Estimated by a model fitted to DFT

crystal; symmetry; system; theory; remark; result
garnet Y3Al5O12; Ia-3d, #230; vacancy-mediated selenium diffusion on the oxygen sublattice, q=0; ML-predicted r2SCAN meta-GGA; -; migration barrier 3.7 eV
diamond cubic Si; -; iron interstitial neighboring the nitrogen interstitial (Fe_i–N_i); estimated HSE06 hybrid DFT; -; association energy for (Fe_i–N_i) (q = +1) formed from Fe_i (q = +1) + N_i (q = 0) (isolated defects minus complex) 1.27 eV
α-quartz SiO2; -; fluorine replacing oxygen neighboring the copper interstitial (F_O–Cu_i); ML-HSE06 hybrid DFT; shallow levels aren't counted; (+3/+2) triple donor level above the valence band 0.61 eV
α-GaN; -; boron replacing gallium neighboring strontium replacing gallium (B_Ga–Sr_Ga); estimated HSE06 hybrid DFT; -; association energy for Fermi energy at the conduction band edge (isolated defects minus complex) 0.61 eV
ordered Hf0.5Zr0.5O2; Pc, #7; iron replacing zirconium neighboring tungsten replacing hafnium (Fe_Zr–W_Hf), alloy in an ordered configuration; estimated HSE06 hybrid DFT; shallow levels aren't counted; (+2/+1) double donor level above the valence band 0.84 eV
4H-SiC; -; fluorine replacing carbon neighboring nitrogen replacing silicon (F_C–N_Si); ML-estimated HSE06 hybrid DFT; shallow levels aren't counted; (+3/+2) triple donor level above the valence band 0.12 eV
HfO2; Pca21, #29; silicon replacing hafnium neighboring silicon replacing oxygen (Si_Hf–Si_O); ML-HSE06 hybrid DFT; shallow levels aren't counted; (+2/0) transition level below the conduction band 2.83 eV
zinc-blende Si0.5Ge0.5; -; gallium replacing silicon neighboring zinc replacing silicon (Ga_Si–Zn_Si), alloy in an ordered configuration; estimated HSE06 hybrid DFT; -; association energy for (Ga_Si–Zn_Si) (q = 0) formed from Ga_Si (q = -1) + Zn_Si (q = 0) + h⁺ (isolated defects minus complex) 0.14 eV
zinc-blende GaP; F-43m, #216; Ag_i migration, q=+2; ML-predicted HSE06 hybrid DFT; -; migration barrier 0.64 eV
InGaZnO4; P2/m, #10; phosphorus replacing zinc neighboring antimony replacing gallium (P_Zn–Sb_Ga), alloy in an ordered configuration; ML-predicted HSE06 hybrid DFT; -; association energy for neutral defects (isolated defects minus complex) -0.11 eV
wurtzite AlN; P63mc; Ca on Al's site next to I on N's site; ML-predicted HSE06 hybrid DFT; -; association energy for (Ca_Al–I_N) (q = -1) formed from Ca_Al (q = -1) + I_N (q = 0) (isolated defects minus complex) 0.51 eV
zinc-blende GaAs; F-43m; N on As's site next to interstitial F; estimated HSE06 hybrid DFT; shallow levels aren't counted; (+1/-1) transition level above the valence band 0.32 eV